W2ReC3 (space group P63/mmc), (11-24) surface
functional: ML-DFT-r2SCAN
work function: 4.75 eV